Estimates from a network trained on simulations for known or invented materials:

According to ML-r²SCAN, CsPb [I41/acd] has an effective mass (holes) of 0.62 mₑ.

According to an ML model of a dielectric-dependent hybrid + spin-orbit coupling, the SrSnO3–YLuO3 heterointerface, pseudomorphic on LaGaO3(001) (remark: this method failed a lab check) has a VBM of SrSnO3 relative to YLuO3 of -1.37 eV.

According to ML-r²SCAN, the interface between CoMo and HfO2, with 4.5 O/nm² at the interface (remark: a learned potential made the glass; this method failed a lab check) has a WF_eff of 4.56 eV.

At the ML-r²SCAN+D3 level, amorphous Ge40Si15Te45 (at.%) (remark: a learned potential made the glass) shows a ΔE_f of 0.08 eV/atom.

At the ML-r²SCAN+rVV10 with HSE06 band edges level, spinel ZnRh2O4 (100) deposited on cubic Ag2O (100) shows a VBM of ZnRh2O4 relative to Ag2O of -0.30 eV.

According to ML-r²SCAN, O6 Pt1 Sr2 Te1 [C2/m] has an estimated VBM–CBM gap of 1.97 eV.

According to ML-HSE06, a (001) slab of B1 Cr1 Mg1 O4 [Pnma] (from the bulk band edges) has an ionisation energy of 7.41 eV.

At the ML-r²SCAN+rVV10 level, a (2-30) slab of zinc pyrophosphate [P-1] shows an ionisation energy of 7.91 eV.